Estimates from a network trained on simulations for known or invented materials (not simulated directly).

Calculations on Y₂MgRh₃Ge₄ in P4̄m2 with ML-r²SCAN yield an ε″ (interband, 3 eV) of 9.0. With ML-r²SCAN, we obtain for Ca₂Pt₃O₈ (101̄1) in R3̄m an estimated forbidden gap width at the crystal surface of 0.00 eV.